Estimates, from a fitted model

Table. ML-estimated electrical resistivity [μΩ cm].
CaCu1.76Ni0.1P2 (I4/mmm) is 45.0
SnBi is 35.1
CrAs0.2Sb0.8 is 99
CaPdGa2 intermetallic is 27.9
HReNiGe is 55
NaGaGe (sodium gallium germanide) is 344
TiMn3Pt3 is 82
Nb4.976Si2.7011C0.2349Al0.088 (P63/mcm) is 72
SrLi2V2N2 (strontium lithium vanadium nitride) is 145
CeC (cerium carbide) is 110
NdCrSb3 (neodymium chromium antimonide) is 102
Hf0.95Sc0.05 intermetallic is 43.6
Hf17S15 (hafnium sulfide) is 70
Ca2Mg3Cu9As7 (calcium magnesium copper arsenide) (P-6) is 83
TbCo2Ge2C (I4/mmm) is 67
V8N7 (vanadium nitride) is 75
NaCa2O (sodium calcium oxide) is 9.8
BaNi9As5 is 103
La4As3 (lanthanum arsenide) is 277
La3Pt intermetallic (Pnma) is 228
Ta2Cr3C is 80
Ti3SiGe2 (P63/mmc) is 58
Ca3La4Tl6Pt3Rh14 is 38.7
EuNi2 intermetallic is 66